K₃LuP₂ (Ibam, No. 72) was studied in ML-r2SCAN+rVV10, where its electron effective mass m* equals 0.38 m_0.